Properties predicted by machine learning for known or invented materials (not calculations)

According to ML-r²SCAN+U, AgBi2FeO6 (space group R3) has a conduction-band effective mass of 1.2 m0. According to ML-r2SCAN, BiCrO₄I (space group C2/m) has a conduction-band effective mass of 3 m0. According to ML-r2SCAN, MgMn2Sb2 (space group P-3m1) has a conduction-band effective mass of 0.7 m0. At the ML-r2SCAN level, CsLu(BH₄)₄ (space group I4₁/a) shows a conduction-band effective mass of 2.1 m0. At the ML-r²SCAN+rVV10 level, C₈H₂Cl₄S₂ (space group C2/c) shows a conduction-band effective mass of 3 m0. At the ML-r²SCAN+rVV10 level, Rb3Ac2Ga4Te6AsS3 (space group Pmn21) shows a conduction-band effective mass of 0.4 m0. At the ML-HSE06 with spin-orbit coupling where it matters, over all directions level, Ag2NiGeSeS3 (space group C2/c) (carriers: electrons) shows a conduction-band effective mass of 1.0 m0. According to ML-r2SCAN, Na₆Al₂BAs₅ (space group P4₂/mnm) has a conduction-band effective mass of 0.9 m0.